These notes report only estimates from a machine-learned model of what the named methods would give, not calculations or measurements. Some random noise has been added.

When Sb(0001) bonded to Ta2O5(100) with chlorine at a dose of 6.6e14 cm^-2 in between (remark: this method failed a lab check: a work of adhesion's change between two substrates) is treated with ML-estimated r2SCAN+rVV10, the work of adhesion (energy per area to part the interface into relaxed surfaces, leaving the impurity where the energy is lower) is about 0.36 J m-2.
Note that the ML-estimated r2SCAN+rVV10 interfacial work of separation (both surfaces relaxed, impurity retained by the one that binds it more strongly) for the Tl(0001)/TaSi2(10-11) interface with 8.1 chlorine atoms per square nanometre (remark: this method has passed no lab check, and failed one on pairs that react) is about 0.6 J m-2.
Note on tetragonal zirconia-type ZrO2(101) covered first with boron impurities at 1.3e15 cm⁻² and then with Nb(110) (remark: this method failed a lab check: a work of adhesion's change between two substrates): work of adhesion (energy per area to part the interface into relaxed surfaces, leaving the impurity where the energy is lower) with ML-estimated r2SCAN+rVV10 is 1.8 J m-2.
Checked the ML-estimated DFT (r2SCAN) relaxed separation energy per unit area for an overlayer of Pt(001) on C54-type TiSi2(001) with 13.6 atoms/nm² of boron at the buried interface (remark: not checked against measurements) and got 2.04 J m-2.
As for V(110) bonded to NiSi2(110) with a sheet density of 6.1e14 silicon atoms per cm² in between (remark: not checked against measurements), the interfacial work of separation with ML-estimated DFT (r2SCAN) comes out at 1.7 J m-2.
ML-estimated DFT (r2SCAN) predicts the work of separation (relaxed, with the impurity staying on whichever surface gives the lower energy) for Cu(001) on MoB(112) with an amount of magnesium equivalent to 0.62 ML where the two meet (remark: not checked against measurements) to be 2.3 J m-2.
According to ML-estimated r2SCAN+rVV10, the interfacial work of separation for NiAl(110) in contact with TiB(210) across an interface containing oxygen at a dose of 1.1e15 cm^-2 (remark: this method has passed no lab check, and failed one on pairs that react) equals about 1.1 J m-2.
Question: For an interface holding 4.9 atoms of titanium per square nanometre between Ni(111) and LiTaO3(11-20) (remark: not checked against measurements), what is the relaxed work of separation (cost per unit area of detaching the film, with the impurity on the more favourable face) in ML-estimated DFT (r2SCAN)? Answer: 1.5 J m-2.
In the ML-estimated DFT (r2SCAN) description of the CuAu(101)/TaSi2(11-21) interface with 7.8e14 atoms/cm² of manganese (remark: not checked against measurements), the relaxed work of separation (cost per unit area of detaching the film, with the impurity on the more favourable face) is 2.7 J m-2.
ML-estimated DFT (r2SCAN) predicts the relaxed adhesion energy (work per area to split the interface, minimized over which surface keeps the impurity) for the Nb(110)-on-Si-terminated La2SiO5(010) interface carrying carbon at a dose of 4.8e14 cm^-2 (remark: not checked against measurements) to be 0.5 J m-2.
As for Al-terminated Ta2AlC(0001) covered first with aluminum at a coverage of 0.94 ML and then with Al3Sc(111) (remark: not checked against measurements), the relaxed separation work with ML-estimated DFT (r2SCAN) comes out at 1.66 J m-2.
At the ML-estimated DFT (r2SCAN) level, the relaxed work of separation for Ru(0001) deposited over boron impurities at 8.8e14 cm⁻² on baddeleyite-type HfO2(001) (remark: not checked against measurements) is 1.75 J m-2.
With ML-estimated r2SCAN+rVV10, the work of separation for the Au(111)/WB(112) boundary decorated with boron impurities at 1.4e15 cm⁻² (remark: this method has passed no lab check, and failed one on pairs that react) is 1.8 J m-2.
